Estimates, from a fitted model

# ML-estimated longitudinal sound speed [km/s]; ML-estimated incompressibility [GPa]; ML-estimated Debye temperature [K]; ML-estimated thermal conductivity [W/(m K)]
GeH2: 3.11 10.3 241 7.9
Ca2.99Mg0.01Mn1.92Al0.08Ge3O12: 6.7 130 538 3.4
Na2Ti0.99C0.01GeO5: 6.3 78 497 2.9
NbCoSb [F-43m]: 5.3 157 344 11
AgSmO2: 4.58 106 258 4.8
Ni4Sb3.7Sn8.3: 4.09 81 249 36
Pt0.35Pd0.65: 4.34 229 266 68
NaRb2(OH)3: 3.61 22.2 256 1.3
FeNbSe [P63/mmc]: 4.94 116 322 5.6
Si4N: 8.4 94 580 22
Ti2AlC0.35N0.65: 8.8 164 724 27
Gd0.94Y0.06: 2.95 38.0 178 6.5